Estimated by a model fitted to DFT

formula; functional; remark; result
film of Gd2BiO2(103) on KF(100); ML-estimated r²SCAN+rVV10; this method failed a lab check: work of separation; work of interfacial separation 0.56 J/m2
film of LiC(011) on Bi2O2Se(101); ML-estimated r²SCAN+rVV10; -; work of interfacial separation 0.65 J/m2
Pmmn Cu3Ge(001) on P21/c NdPO4(010); ML-estimated r²SCAN+rVV10; this method failed a lab check: work of separation; work of interfacial separation 0.56 J/m2
film of SrPd2(111) on Ir(111); ML-estimated r²SCAN+rVV10; -; work of interfacial separation 3.01 J/m2
film of Mg(0001) on Ta4N5(100); ML-estimated r²SCAN+rVV10; -; work of interfacial separation 1.96 J/m2
film of SrF2(110) on TlBr(110); ML-estimated r²SCAN+rVV10; -; work of interfacial separation 0.64 J/m2
CaSnO3(001) (orthorhombic perovskite structure) covered by Re(0001); ML-estimated r²SCAN+rVV10; this method failed a lab check: a work of adhesion's change between two substrates; work of separation (WoS) 2.31 J/m2
film of SiSe2(010) on CaS(100); ML-estimated r²SCAN+rVV10; -; work of interfacial separation 0.24 J/m2
film of NaTmS2(0001) on ZnSe(111)A; ML-estimated r²SCAN+rVV10; -; work of interfacial separation 0.63 J/m2
film of LaCu2(0001) on Fe(110); ML-estimated r²SCAN+rVV10; -; work of interfacial separation 2.93 J/m2
Fd-3m LiGa(110) on Pm-3m SmRh(111); ML-estimated r²SCAN+rVV10; -; work of interfacial separation 2.38 J/m2
film of Sm2O2S(0001) on OsP2(010); ML-estimated r²SCAN+rVV10; -; work of interfacial separation 1.08 J/m2
film of Al(110) on Li2Te(111); ML-estimated r²SCAN+rVV10; this method failed a lab check: work of separation; work of interfacial separation 0.45 J/m2
film of Rh(100) on BaWO4(001); ML-estimated r²SCAN+rVV10; this method failed a lab check: work of separation; work of interfacial separation 0.97 J/m2
film of Na3As(10-10) on HfS3(001); ML-estimated r²SCAN+rVV10; -; work of interfacial separation 0.37 J/m2
film of Cu3TaTe4(110) on ScAlN2(010) [wurtzite (10-10)]; ML-estimated r²SCAN+rVV10; -; work of interfacial separation 1.16 J/m2
film of ScRh3(111) on FeCo(110); ML-estimated r²SCAN+rVV10; -; work of interfacial separation 4.11 J/m2
film of BiCuS2(001) on RuSb2(010); ML-estimated r²SCAN+rVV10; -; work of interfacial separation 0.47 J/m2
I4/mmm SrGa4(103) on P4/mbm Ta3B2(111); ML-estimated r²SCAN+rVV10; -; work of interfacial separation 2.84 J/m2
film of PtSi(011) on ScAl3(110); ML-estimated r²SCAN+rVV10; -; work of interfacial separation 2.53 J/m2
Pnma PdGe(011) on R32 Ni3S2(10-11); ML-estimated r²SCAN+rVV10; -; work of interfacial separation 1.34 J/m2
film of Ti3SiC2(0001) on TiTe2(0001); ML-estimated r²SCAN+rVV10; -; work of interfacial separation 2.35 J/m2
Fm-3m AgBr(100) on F-43m ZnSe(110); ML-estimated r²SCAN+rVV10; -; work of interfacial separation 0.38 J/m2
film of Sb(0001) on TlCl(100); ML-estimated r²SCAN+rVV10; this method failed a lab check: work of separation; work of interfacial separation 0.25 J/m2